Predictions of a model fitted to DFT for possibly hypothetical materials:

ML-r²SCAN+rVV10 with HSE06 band edges run on lead zirconate (001)/copper indium sulfide (101) finished: VBO (PbZrO3 relative to CuInS2) = -1.30 eV
ML-r²SCAN+rVV10 run on non-crystalline Si20Ge34W10Se36 (remark: a learned potential made the glass) finished: density (d) = 4.91 g/cc
ML-HSE run on RuSiO4 (I4_1/amd, no. 141), Si vacancy (remark: further charges may be stable) finished: (+1/0) donor level above the valence band = 0.76 eV
ML-r²SCAN+rVV10 run on Nd5Tl3 (P6_3/mcm, no. 193) finished: bulk modulus B = 49.3 GPa
ML-r²SCAN run on Li7Al7GaIrS8 (P-31c, no. 163) finished: ε_elec from r2SCAN = 6.44
ML-r²SCAN+rVV10 run on tantalum pentoxide (111) (B-type pentoxide structure) with a ruthenium aluminide (110) overlayer (remark: this method failed a lab check) finished: separation work = 1.34 J/m2
ML-r²SCAN+rVV10 run on MnI2 homobilayer (remark: this method failed a lab check) finished: work of adhesion (W_ad) = 0.198 J/m2
ML-r²SCAN+rVV10 run on cubic double perovskite Sr2ZnMoO6 finished: estimated energy gap = 2.45 eV